Estimated by a model fitted to DFT

{"formula": "R-3m RbTmO2(0001) on Fd-3m Mg2GeO4(111)", "xc": "surrogate r²SCAN+rVV10", "work of separation [J/m²]": 0.74}
{"formula": "V3B4 (001)/RuAl (110) junction", "xc": "surrogate r²SCAN+rVV10", "work of separation [J/m²]": 4.91}
{"formula": "Nb3Au (110)/GdGaO3 (100) junction", "xc": "surrogate r²SCAN+rVV10", "remark": "this method failed a lab check: work of separation", "work of separation [J/m²]": 2.71}
{"formula": "Pt (111)/SrMg (111) junction", "xc": "surrogate r²SCAN+rVV10", "work of separation [J/m²]": 3.66}
{"formula": "BaGeO3 (001)/CsBr (110) junction", "xc": "surrogate r²SCAN+rVV10", "work of separation [J/m²]": 0.38}
{"formula": "Cmcm Pd3S(001) on P3221 SiO2(10-10)", "xc": "surrogate r²SCAN+rVV10", "remark": "this method failed a lab check: work of separation", "work of separation [J/m²]": 1.62}
{"formula": "K2Se3 (110)/NiF2 (100) junction", "xc": "surrogate r²SCAN+rVV10", "work of separation [J/m²]": 0.46}
{"formula": "Pt2Si3 (0001)/Ca3AsN (110) junction", "xc": "surrogate r²SCAN+rVV10", "remark": "this method failed a lab check: work of separation", "work of separation [J/m²]": 1.8}